Approximate values from a learned model for possibly hypothetical materials:

ML-PBEsol gives HfZr2Ti2Tl3Rh3O12 [P21/m] a shear modulus G of 52 GPa.
ML-r2SCAN+rVV10 predicts that C10H8CdAs2Te2S2 [P21/c] has a hole eff. mass of 2.61 mₑ.